Machine-learning estimates, not calculations

the B₂₇-TiB(001)/tetragonal TiAl₃(001) interface was studied in ML-estimated r2SCAN+rVV10, where its W_sep equals 3.88 J m-2.

Within ML-estimated r2SCAN+rVV10, the cubic LaRh₂(110)/hexagonal HfB₂(101̄1) interface is found to have a W_sep of 3.82 J m-2.

Within ML-estimated r2SCAN+rVV10, the orthorhombic BaZnOS(011)/trigonal La₂O₃(011̄1) interface is found to have a W_sep of 0.86 J m-2.

Within ML-estimated r2SCAN+rVV10, Pnma SrRuO3(010) on Fd-3m ZnAl2O4(110) (remark: this method failed a lab check: work of separation) is found to have a W_sep of 1.58 J m-2.

the β′-NbRu(101)/loellingite FeAs₂(101) interface was studied in ML-estimated r2SCAN+rVV10 (remark: this method failed a lab check: work of separation), where its W_sep equals 3.7 J m-2.

Within ML-estimated r2SCAN+rVV10, Pbam Ru5Si3(110) on Fm-3m SnTe(110) (remark: this method failed a lab check: work of separation) is found to have a W_sep of 2.28 J m-2.

Within ML-estimated r2SCAN+rVV10, the tetragonal V₃B₂(100)/B2 PrMg(100) interface is found to have a W_sep of 3.26 J m-2.

Within ML-estimated r2SCAN+rVV10, R-3 Mo3Te4(01-12) on Pm-3m NiAl(110) is found to have a W_sep of 0.9 J m-2.